Machine-learning estimates for materials that may not exist (not simulated directly)

ML-r2SCAN+rVV10 gives hexagonal NbB$_{2}$(11$\bar{2}$0) grown on hexagonal YSi$_{2}$(11$\bar{2}$0) (remark: this method failed a lab check) a work of separation of 2.59 J/m².

ML-r2SCAN+rVV10 predicts that hexagonal WC(11$\bar{2}$0) grown on rhombohedral MgCO$_{3}$(10$\bar{1}$4) (remark: this method failed a lab check) has a work of separation of 0.94 J/m².

ML-r2SCAN+rVV10 predicts that tetragonal TaO$_{2}$(100) grown on hexagonal MoSe$_{2}$(0001), lattice match 2 (remark: this method failed a lab check) has a work of separation of 0.27 J/m².

ML-r2SCAN+rVV10 gives cubic CoSi$_{2}$(110) grown on monoclinic Ga$_{4}$GeO$_{8}$(001) (remark: this method failed a lab check) a work of separation of 1.69 J/m².

ML-r2SCAN+rVV10 gives monoclinic CuAl(11$\bar{2}$) grown on cubic Ca(100) (remark: this method failed a lab check) a work of separation of 1.92 J/m².

ML-r2SCAN+rVV10 predicts that cubic Ni$_{3}$Ge(111) grown on rhombohedral Ba$_{3}$P$_{2}$O$_{8}$(0001) (remark: this method failed a lab check) has a work of separation of 0.45 J/m².

ML-r2SCAN+rVV10 gives orthorhombic Ta$_{5}$B$_{6}$(010) grown on cubic Li$_{3}$Sb(111) (remark: this method failed a lab check) a work of separation of 1.75 J/m².

ML-r2SCAN+rVV10 gives cubic LiCl(100) grown on orthorhombic Pd$_{7}$Se$_{4}$(100) (remark: this method failed a lab check) a work of separation of 0.55 J/m².

ML-r2SCAN+rVV10 predicts that orthorhombic RbO(001) grown on cubic Nb$_{3}$Au(110) (remark: this method failed a lab check) has a work of separation of 0.72 J/m².

ML-r2SCAN+rVV10 predicts that InSe(0001) [P$\bar{6}$m2] grown on orthorhombic AlInN$_{2}$(110) [wurtzite (10-10)] (remark: this method failed a lab check) has a work of separation of 0.41 J/m².

ML-r2SCAN+rVV10 predicts that trigonal Sc$_{2}$C(0001) grown on monoclinic SrGeO$_{3}$(10$\bar{1}$) (remark: this method failed a lab check) has a work of separation of 2.60 J/m².

ML-r2SCAN+rVV10 predicts that cubic La$_{2}$Zr$_{2}$O$_{7}$(110) grown on cubic TiCoSb(110) (remark: this method failed a lab check) has a work of separation of 1.06 J/m².